Surrogate-model predictions for known or invented materials.

Calculations on AuSn(0001) deposited on YTaO₄(001) with ML-r2SCAN+rVV10 with HSE06 band edges (remark: this method failed a lab check) yield an electron barrier of 1.10 eV.
With ML-PBE0, we obtain for BiGd₂O₁₂V₃ (Ima2) a static dielectric constant of 26.9.
Calculations on Rb2KCu2F6 (C2/m) with ML-r2SCAN+U+rVV10 yield a plasma frequency of 0.78 eV.
With ML-r²SCAN, we obtain for C₂O₆Th (P2₁/c) an electron effective mass of 8.3 electron masses.
With ML-r2SCAN+rVV10, we obtain for CsPb₄Te₅ (Immm) a formation energy of -0.53 eV per atom.
With ML-r²SCAN, we obtain for TaZnGa2 (Cmmm) a formation energy of -0.14 eV per atom.
With ML-r²SCAN, we obtain for the (001) surface of La2Si2O7 (P21) an adsorption energy of H by r2SCAN of 1.19 eV.
Calculations on the In₀.₅Al₀.₅As–AlAs₀.₆₂₅P₀.₃₇₅ heterointerface on GaSb(110) with ML-HSE06 + spin-orbit coupling (remark: this method failed a lab check) yield a hole barrier from the first layer into the second of 0.13 eV.
Calculations on an isolated Ca impurity in tantalum metal (Im-3m) with ML-r²SCAN yield a heat of solution from its element of 3.01 eV.
With ML-r2SCANh, we obtain for LuO₆SbSn (P312) an electronic permittivity of 3.64.
Calculations on Cl on O's site in ZrO2 (I41/amd) with ML-HSE06 (remark: further charges may be stable) yield a transition level above valence band (+1/0) of 5.06 eV.
Calculations on MnS₃ (Cm) (at 300 K) with ML-r²SCAN yield an isotopically pure lattice thermal conductivity of 15.0 W/(m K).